{"formula": "tetragonal Ag2CuAsS4", "sg": "I-4", "xc": "ML-r2SCAN meta-GGA", "electronic permittivity": 10.1}
{"formula": "trigonal GdScTeO6", "sg": "P321", "case": "(10-11) face", "xc": "ML-r2SCAN meta-GGA", "adsorption energy of H by r2SCAN [eV]": -1.05}
{"formula": "kononovite (NaMg(SO4)F)", "xc": "ML-r2SCAN meta-GGA", "static dielectric constant": 7.6}
{"formula": "amorphous Al0.78Hf0.11Sr0.11O1.5", "xc": "ML-r²SCAN+rVV10", "remark": "a learned potential made the glass", "Young's modulus [GPa]": 132}
{"formula": "TeBr bilayer", "xc": "ML-r²SCAN+rVV10", "remark": "this method failed a lab check", "work of separation [J/m²]": 0.236}
{"formula": "Fm-3m HfO2(110)/Pm-3m Ti3InN(110) stack", "xc": "ML-r²SCAN+rVV10", "remark": "this method failed a lab check", "work of separation [J/m²]": 3.20}
{"formula": "LaCo2Ga", "sg": "Pmma", "xc": "ML-DFT (PBEsol)", "shear modulus [GPa]": 38.2}
{"formula": "trigonal ordered K0.25Rb0.75AlW2O8", "sg": "P-3m1", "xc": "ML-r2SCAN meta-GGA", "electronic permittivity by r2SCAN": 2.76}
{"formula": "interface of Si with In0.25Al0.4375Ga0.3125As on a (001) Si0.75Ge0.25 substrate", "xc": "ML-HSE06+SOC", "remark": "this method failed a lab check", "hole barrier from the first layer into the second [eV]": -0.28}
{"formula": "CsCu7", "sg": "C2/m", "xc": "ML-r2SCAN meta-GGA", "resistivity at 300 K [μΩ cm]": 11.2}
{"formula": "amorphous SiO2/HfO2 interface modified by an oxide layer of 75 at.% Sm and 25 at.% Dy on a cation basis", "xc": "ML-r2SCAN meta-GGA", "remark": "a learned potential made the glass; this method failed a lab check; the HfO2 is largely crystalline", "threshold shift [V]": -0.474}
{"formula": "F-43m ZnTe(100)/R-3m Bi2GeTe4(0001) interface", "xc": "ML-r²SCAN+rVV10 with HSE06 band edges", "valence offset (film less substrate) [eV]": 0.70}